Estimates for ideal, clean interfaces

## tetragonal Ti4O5(101) with a cubic VN(100) overlayer
ML-r²SCAN+rVV10 results
ideal work of separation: 2.91 J/m2

## cubic ScAuSn(100) with a tetragonal Nb4O5(100) overlayer
ML-r²SCAN+rVV10 results
remark: this method failed a lab check: work of separation
ideal work of separation: 2.35 J/m2

## trigonal HfS2(0001) with a tetragonal MoSi2(101) overlayer
ML-r²SCAN+rVV10 results
remark: this method failed a lab check: work of separation
ideal work of separation: 0.43 J/m2

## Pm-3n Nb3Sn(100) on Pnnm CuSe2(010)
ML-r²SCAN+rVV10 results
ideal work of separation: 3.33 J/m2

## tetragonal MgSiAs2(101) with a cubic Cs(100) overlayer
ML-r²SCAN+rVV10 results
remark: this method failed a lab check: work of separation
ideal work of separation: 1.06 J/m2

## Pnma GeSe(100) on Fm-3m CdF2(111)
ML-r²SCAN+rVV10 results
ideal work of separation: 0.42 J/m2

## hexagonal V2AlC(0001) with a hexagonal WB2(0001) overlayer
ML-r²SCAN+rVV10 results
ideal work of separation: 6.58 J/m2

## Pm-3m Ni3Si(100) on Cmce Bi2TeO6(010)
ML-r²SCAN+rVV10 results
remark: this method failed a lab check: work of separation
ideal work of separation: 2.58 J/m2

## hexagonal GaN(11-20) with a cubic TbMg(100) overlayer
ML-r²SCAN+rVV10 results
remark: this method failed a lab check: work of separation
ideal work of separation: 3.38 J/m2

## I4/mmm Rb2HgO2(001) on Pm-3m BaZrO3(110)
ML-r²SCAN+rVV10 results
ideal work of separation: 0.31 J/m2

## cubic Cs2GeF6(110) with a tetragonal GeO2(110) overlayer
ML-r²SCAN+rVV10 results
ideal work of separation: 0.38 J/m2

## hexagonal La(0001) with a cubic Mo(100) overlayer
ML-r²SCAN+rVV10 results
ideal work of separation: 3.28 J/m2

## rhombohedral KDyS2(10-11) with an orthorhombic Ag3Sn(001) overlayer
ML-r²SCAN+rVV10 results
remark: this method failed a lab check: work of separation
ideal work of separation: 0.63 J/m2

## cubic Co(110) with a hexagonal Ru7B3(0001) overlayer
ML-r²SCAN+rVV10 results
ideal work of separation: 4.46 J/m2

## Ga(010)–MoB(110) interface
ML-r²SCAN+rVV10 results
remark: this method has passed no lab check, and failed one on pairs that react
ideal work of separation: 2.52 J/m2

## tetragonal BaTe3(101) with an orthorhombic PtSi(100) overlayer
ML-r²SCAN+rVV10 results
remark: this method failed a lab check: work of separation
ideal work of separation: 1.28 J/m2

## Pm-3m LaZn(110) on C2/c SrSiO3(11-1)
ML-r²SCAN+rVV10 results
remark: this method failed a lab check: work of separation
ideal work of separation: 1.07 J/m2

## Ba(110)–N-terminated Ta2N(−12−11) interface
ML-r²SCAN+rVV10 results
remark: this method has passed no lab check, and failed one on pairs that react
ideal work of separation: 1.75 J/m2

## tetragonal TaRu(110) with a cubic Ti3AlC(100) overlayer
ML-r²SCAN+rVV10 results
ideal work of separation: 4.62 J/m2

## hexagonal NiSb(10-11) with a cubic FeRh(100) overlayer
ML-r²SCAN+rVV10 results
ideal work of separation: 3.92 J/m2

## cubic Na(111) with a hexagonal Co(0001) overlayer
ML-r²SCAN+rVV10 results
ideal work of separation: 1.47 J/m2

## cubic Nb3Au(111) with a TiSi2(001) [Fddd] overlayer
ML-r²SCAN+rVV10 results
ideal work of separation: 3.78 J/m2

## HfO2(100) [Pca2_1] with a tetragonal In(001) overlayer
ML-r²SCAN+rVV10 results
remark: this method failed a lab check: work of separation
ideal work of separation: 0.47 J/m2

## hexagonal Re(0001) with a tetragonal Fe2B(101) overlayer
ML-r²SCAN+rVV10 results
ideal work of separation: 4.5 J/m2

## hexagonal CaAgAs(10-10) with a tetragonal HfSiS(001) overlayer
ML-r²SCAN+rVV10 results
remark: this method failed a lab check: work of separation
ideal work of separation: 0.72 J/m2

## cubic Mg2Sn(110) with a cubic ZnSe(110) overlayer
ML-r²SCAN+rVV10 results
ideal work of separation: 0.51 J/m2

## monoclinic Ta2O5(110) with a tetragonal CaHCl(001) overlayer
ML-r²SCAN+rVV10 results
ideal work of separation: 0.38 J/m2

## orthorhombic Cu3Sn(100) with a cubic Mo3Ga(110) overlayer
ML-r²SCAN+rVV10 results
ideal work of separation: 3.71 J/m2

## rhombohedral ZnTiO3(10-14) with a cubic Cu(100) overlayer
ML-r²SCAN+rVV10 results
remark: this method failed a lab check: work of separation
ideal work of separation: 1.18 J/m2

## Li(110)–MgO(110) interface
ML-r²SCAN+rVV10 results
remark: this method failed a lab check: a work of adhesion's change between two substrates
ideal work of separation: 1.91 J/m2

## orthorhombic MgSiN2(120) with a hexagonal AlN(10-10) overlayer
ML-r²SCAN+rVV10 results
ideal work of separation: 4.79 J/m2

## Li(110)–Sn-terminated Ti2SnC(0001) interface
ML-r²SCAN+rVV10 results
remark: this method has passed no lab check, and failed one on pairs that react
ideal work of separation: 2.28 J/m2